Estimates, from a fitted model

Columns: ML-estimated elastic stiffness c_11 [gigapascals]; ML-estimated hardness H [gigapascals]; ML-estimated enthalpy of formation [eV/atom]; ML-estimated Debye characteristic temperature [K]
Mg0.9Mn0.1O2H2: 139 2.9 -1.84 565
CsLiSeS4: 28.6 1.2 -0.71 180
Ni3.04Al0.88Ta0.068P0.012: 236 3.7 -0.40 462
KGd3Cd13: 82 2.1 -0.27 187
K3DyTiSn3O8: 99 4.0 -2.31 280
Ca0.93O0.7S0.3: 162 4.5 -3.03 523
Ca2AlVO6: 308 13 -3.18 701
TbTe3AgGe: 76 1.8 -0.71 181
Rb3N [P6/mmm]: 18.6 0.64 0.10 108
Mn0.86Si3.14: 292 12 -0.20 725
WNbGd: 172 3.2 0.05 219
K2AgBiCl6: 40.3 0.67 -1.45 169
TeF6: 15.1 1.2 -2.07 179
InGa2As3: 110 5.3 -0.37 296
Pd0.94Ru0.06: 241 0.9 0.04 279
CeMnGe4: 168 4.7 -0.43 298
V2Ge2O7: 285 11 -2.25 544
SiN: 372 15 -1.19 672
Cr0.06V0.94: 244 2.9 -0.02 402
Tm(PtGe)6: 232 6.3 -0.60 238
HfP: 330 9 -1.44 347
Fe0.79Mn0.21 [Fm-3m, #225]: 191 3.2 0.01 435
Li0.96Pd0.04: 16.2 0.16 -0.04 294
Zr0.194Hf0.776Se2: 118 1.8 -1.47 197
Cr0.71Fe0.29: 317 6.4 0.05 556
Fe0.9Ni1.1Al11: 171 5.0 -0.25 495
LaRh2B2O: 312 11 -1.27 411
CuFe0.2Cr0.8O2: 229 7.1 -1.67 438
SnRu4Sb12 [Im-3]: 177 4.9 -0.22 268
Ga0.96Al0.04: 89 3.0 -0.06 293
NiH2: 222 4.7 0.01 589
NdGa2As2P: 133 5.5 -0.82 311